Estimates, from a fitted model

# ML-estimated lattice parameter a [Å]
Im-3 Ca2Re3O9: 7.9
AlInPd₂ (Fm3̄m, no. 225): 5.75
Zr(PtAl)₆ (P6/mmm, no. 191): 6.6
Ta₂Cu₄O₉ (P3̄c1, no. 165): 5.65
Sm₂Pb₂O₇ (Fd3̄m, no. 227): 10.9
EuTm₂S₄ (I4̄3d, no. 220): 9.5
Fm-3m Fe0.43Ni0.57: 5.84
AlRh₃ (Pm3̄m, no. 221): 3.76
YCoPO (P4/nmm, no. 129): 3.83
Sr₂AlInO₅ (P6₃/mmc, no. 194): 5.05
I4/m Mg4Fe2Se4I5: 6.21
Pm-3m ErAu3: 4.67
In₀.₅Sn₀.₅Pd₇ (I4/mmm, no. 139): 6.28
Rb₃CoCl₅ (I4/mcm, no. 140): 8.6
P42/mnm K2NiBr4H4O2: 7.2
La₀.₉₅Ce₀.₀₅Br₂.₁₇I₀.₈₃ (P6₃/m, no. 176): 9.5
Fe₀.₉Co₁.₁B (I4/mcm, no. 140): 5.32
Ba₂NI (R3̄m, no. 166): 4.23
BaSbBF₁₀ (P6̄2m, no. 189): 9.3
Ru₀.₂Rh₀.₈S₁.₉₆ (Pa3̄, no. 205): 7.0
LaPd₂Br (Fm3̄m, no. 225): 5.31
I4/mmm CaNiAs2Co: 4.05
Rb₂LiNiF₆ (Fm3̄m, no. 225): 6.26
Dy₂Ru₄Pt₁₇ (I4̄2m, no. 121): 5.61
TiCoSn₀.₀₉Sb₀.₉₁ (F4̄3m, no. 216): 6.01
BaSn(BO₃)₂ (R3̄, no. 148): 5.03
Fd-3m Tm2CrSbO7: 9.6
La₃Te₃Ru (I4₁32, no. 214): 11.9
Ce₂S₂CN₂ (P3̄m1, no. 164): 5.29
CsSn₀.₉Ge₀.₁Br₃ (Pm3̄m, no. 221): 6.15
Zn₀.₆₁Mn₀.₄₅Fe₁.₉₄Pt₁.₆Rh₂.₄ (Fd3̄m, no. 227): 5.99
CaLa₂MgS₅ (I4/mcm, no. 140): 8.3